Neural-network predictions for real and hypothetical materials (not simulated directly):

With ML-r2SCAN, we obtain for CuK₂O₈Rb₄Si₂ (space group P4₂/mnm) a centroid of the phonon DOS of 314 cm-1.